# Surrogate-model predictions for possibly hypothetical materials

formula & method & remark & static dielectric constant \\
\hline
amorphous Ta47Al26In14Sb13 oxide & ML-r²SCAN & a learned potential made the glass & 14.4 \\
a-(GeO$_2$)$_{0.539}$(TiO$_2$)$_{0.337}$(Nb$_2$O$_5$)$_{0.124}$ & ML-r²SCAN & a learned potential made the glass & 12.2 \\
a-(HfO$_2$)$_{0.552}$(Al$_2$O$_3$)$_{0.147}$(ZrO$_2$)$_{0.221}$(Y$_2$O$_3$)$_{0.08}$ & ML-r²SCAN & a learned potential made the glass & 17.8 \\
amorphous Si77Au23 oxynitride with 26% N & ML-r²SCAN & a learned potential made the glass & 6.69 \\
a-Si$_{0.51}$P$_{0.36}$Hf$_{0.13}$O$_{0.87}$N$_{0.87}$ & ML-r²SCAN & a learned potential made the glass & 7.8 \\
amorphous Ta63Si37 oxide & ML-r²SCAN & a learned potential made the glass & 11.0 \\
amorphous Si88Nb12 oxynitride with 58% N & ML-r²SCAN & a learned potential made the glass & 8.3 \\
a-(HfO$_2$)$_{0.725}$(Bi$_2$O$_3$)$_{0.099}$(SiO$_2$)$_{0.176}$ & ML-r²SCAN & a learned potential made the glass & 17.4 \\
a-ZrO$_2$–Al$_2$O$_3$ (91.9 mol% ZrO$_2$, 8.1 mol% Al$_2$O$_3$) & ML-r²SCAN & a learned potential made the glass & 21.9 \\
a-Sb$_{25}$Te$_{20}$Se$_{55}$ (at.%) & ML-r²SCAN & a learned potential made the glass & 28.7 \\
amorphous Mo95Sr5 oxide & ML-r²SCAN & a learned potential made the glass & 13.3 \\
a-(SnO$_2$)$_{0.592}$(Ga$_2$O$_3$)$_{0.239}$(Al$_2$O$_3$)$_{0.169}$ & ML-r²SCAN & a learned potential made the glass & 12.4 \\
a-Al$_{0.5}$Si$_{0.35}$Zr$_{0.15}$O$_{0.16}$N$_{1.06}$ & ML-r²SCAN & a learned potential made the glass & 12.3 \\
a-Ge$_{29}$Sb$_4$Te$_{41}$Se$_{26}$ (at.%) & ML-r²SCAN & a learned potential made the glass & 19.2 \\
amorphous Nb55Ta37Mo8 oxide & ML-r²SCAN & a learned potential made the glass & 21.5 \\
a-Ge$_{25}$Si$_8$Te$_{61}$Se$_6$ (at.%) & ML-r²SCAN & a learned potential made the glass & 20.0 \\